Ce1 Ge2 Ni2 (#139) by ML-r2SCAN => VLT (10 nm film) 37.7 %
Al2 N1 Si1 Zr5 (#12) by ML-r2SCAN => VLT (10 nm film) 25.4 %